Machine-learning estimates, not calculations

surrogate r2SCAN+rVV10 gives MoGe2 (001) [Pnma] covered by Ti2C (111) [Fd-3m] a W_sep of 4.25 J/m².
surrogate r2SCAN+rVV10 gives Ca4Al6O13 (100) [I-43m] covered by HfPdSn (100) [F-43m] a W_sep of 1.27 J/m².
surrogate r2SCAN+rVV10 gives Fm-3m LaSb(100) on P21/m HfS3(001) (remark: this method failed a lab check: work of separation) a W_sep of 0.51 J/m².
surrogate r2SCAN+rVV10 predicts that Mg3P2 (110) [Ia-3] covered by Ta (110) [Im-3m] (remark: this method failed a lab check: work of separation) has a W_sep of 2.61 J/m².
surrogate r2SCAN+rVV10 predicts that SrCaGe (100) [Pnma] covered by HfO2 (110) [Fm-3m] has a W_sep of 1.43 J/m².
surrogate r2SCAN+rVV10 gives Sr2TiO4 (001) [I4/mmm] covered by Fe (110) [Im-3m] (remark: this method failed a lab check: work of separation) a W_sep of 0.68 J/m².
surrogate r2SCAN+rVV10 gives TmAu (110) [Pm-3m] covered by Ta2GaC (0001) [P63/mmc] a W_sep of 3.47 J/m².
surrogate r2SCAN+rVV10 predicts that Sn(100) on In2O3(0001) (corundum structure) (remark: this method failed a lab check: a work of adhesion's change between two substrates) has a W_sep of 1.35 J/m².